| Formula | Theory | Φ_Bn [eV] |
|---|---|---|
| TiAl(101) on LaScO3(010) (orthorhombic perovskite structure) | ML-r²SCAN+rVV10 with HSE06 band edges | 2.10 |
| Pt(111) on Y2O3(110) (bixbyite structure) | ML-r²SCAN+rVV10 with HSE06 band edges | 3.10 |